Estimates for ideal, clean interfaces

Within surrogate r2SCAN+rVV10, P63/mmc PtSn(10-10) on Fm-3m Al(100) is found to have a work of separation of 1.97 J/m². Within surrogate r2SCAN+rVV10, CaHCl(001) (P4/nmm) on top of RuSe₂(100) (Pa-3) is found to have a work of separation of 0.26 J/m². Ir₄Si₅(100) (P2₁/m) on top of TiSi₂(010) (Cmcm) was studied in surrogate r2SCAN+rVV10, where its work of separation equals 2.99 J/m². Within surrogate r2SCAN+rVV10, V₆C₅(0001) (P3₁12) on top of LiGa(111) (Fd-3m) is found to have a work of separation of 2.27 J/m². Within surrogate r2SCAN+rVV10, I4/mcm Mo5Si3(110) on F-43m CdS(110) (remark: this method failed a lab check: work of separation) is found to have a work of separation of 2.04 J/m². P63/mmc Ti(0001) on P3112 V6C5(0001) was studied in surrogate r2SCAN+rVV10, where its work of separation equals 6.47 J/m². P-6m2 WC(10-11) on Pm-3m YbPd(110) was studied in surrogate r2SCAN+rVV10, where its work of separation equals 2.66 J/m². Cu(110) (Fm-3m) on top of Nb₅Se₄(100) (I4/m) was studied in surrogate r2SCAN+rVV10, where its work of separation equals 0.97 J/m².